Neural-network predictions for possibly hypothetical materials:

amorphous Ni41Ta31B28 by ML-DFT (r2SCAN) (remark: a learned potential made the glass) → energy of formation from the elements -0.25 eV per atom
a-Si26.3B13.6O34.3N25.8 by ML-DFT (r2SCAN) (remark: a learned potential made the glass) → low-frequency dielectric constant 5.08
PtBr2 (2L) by ML-r2SCAN+rVV10 (remark: this method failed a lab check) → W_sep 0.270 J m⁻²
CdGa2Se4(001) slab (P-42m) by ML-r2SCAN+rVV10 → surface energy per unit area 0.60 J m⁻²
VRuP(010) slab (Pnma) by ML-DFT (r2SCAN) → work function Φ 4.39 eV
Sr2HfO4 (P-4m2) by ML-r2SCANh → high-frequency relative permittivity 3.57
RbSrPS4(100) slab (P21/m) by ML-r2SCAN+rVV10 → E_vac − E_VBM 4.93 eV
Cu (111) on top of Sr-terminated orthorhombic perovskite-type SrSnO3 (010) by ML-r2SCAN+rVV10 with HSE06 band edges → electron barrier height 0.63 eV
Ni2TaSi (P63mc) by ML-DFT (r2SCAN) → resistivity ρ at 300 K 85 μΩ cm
a-Al-Sr-Si-Ta-O (cation ratio Al:Sr:Si:Ta = 44:31:20:5) by ML-DFT (r2SCAN) (remark: a learned potential made the glass) → predicted band gap (tail states included) 4.18 eV
Cu (001) on top of BaO-terminated cubic perovskite-type BaTiO3 (001) by ML-r2SCAN+rVV10 with HSE06 band edges → electron barrier height 2.08 eV
Hg3In4Te(01-12) slab (R-3m) by ML-r2SCAN+rVV10 → work function Φ 4.09 eV